Estimates, from a fitted model

Columns: ML-estimated elastic constant C44 [GPa]; ML-estimated Young modulus [gigapascals]; ML-estimated linear thermal expansion coefficient [ppm/K]; ML-estimated point of fusion [K]; ML-estimated atomic volume Ω [Å³/atom]
AgK2AsCl6: 9, 22.7, 27.8, 619, 27.4